{"formula": "tetragonal La₄Zr₂Al₂Ga₄Ni₉(101) surface", "sg": "I-4m2", "xc": "ML-r2SCAN", "r²SCAN adsorption energy of H₂O [eV]": -0.96}
{"formula": "cubic IrGe₃(111) surface", "sg": "Pm-3m", "xc": "ML-RPBE", "DFT-RPBE COOH adsorption energy [eV]": -0.30}
{"formula": "orthorhombic Er₂RhSi₃(110) surface", "sg": "C222₁", "xc": "ML-RPBE", "H adsorption energy (RPBE) [eV]": -0.44}
{"formula": "YPdRh2", "sg": "P4/mmm", "case": "(111) surface", "xc": "an ML model of the study of adsorption in HSE06+D4 (starting from r²SCAN's structures)", "H adsorption energy (HSE06+D4) [eV]": -1.14}
{"formula": "PtPd4", "sg": "I4/m", "case": "(121) surface", "xc": "an ML model of the study of adsorption in HSE06 (starting from r²SCAN's structures)", "HSE06 adsorption energy of NH₃ [eV]": -1.04}
{"formula": "BaRuSn", "sg": "P4/nmm", "case": "(001) surface", "xc": "an ML model of the study of adsorption in HSE06+D4 (starting from r²SCAN's structures)", "H adsorption energy (HSE06+D4) [eV]": -0.12}
{"formula": "tetragonal NbCrNi₁₄Cu₁₄H₁₆(001) surface", "sg": "P4", "xc": "ML-RPBE", "H adsorption energy (RPBE) [eV]": -0.04}
{"formula": "YTaAl12Ni6Pd", "sg": "P1", "case": "(010) surface", "xc": "ML-r2SCAN", "ΔE_S* (r2SCAN) [eV]": -2.52}